Estimates, from a fitted model

For each compound: ML-estimated bandgap [eV]; ML-estimated Debye temperature [K]; ML-estimated high-frequency relative permittivity
BeCd7Te8 = 1.8, 166, 7.2
Hg0.92Ni0.08S = 1.5, 145, 8.5
Zn5SO4 (P3m1) = 2.9, 394, 4.13
LiZn1.4Mg0.6BBr2O3 = 6.1, 259, 2.62
Tl6BiPd3F21 = 2.2, 165, 3.04
Ba2YAlS5 = 3.5, 281, 4.88
CaBiSO = 1.3, 219, 7.9
LaTlSe2 = 1.9, 171, 7.4
ScAs6O6 = 2.6, 279, 5.1
K4Ag3Bi9Se17 = 0.59, 176, 14.2
Cs5Ga6CuSe27 = 1.7, 163, 5.9
In2S2.9Se0.1 = 2.2, 242, 6.6
ErAsS4 = 2.4, 252, 5.9
CeCl0.97N0.03O (P4/nmm) = 3.1, 323, 3.78
Cs0.99Cu0.01LuZnS3 = 3.2, 212, 4.58
KAs4SbS8 = 2.0, 200, 7.3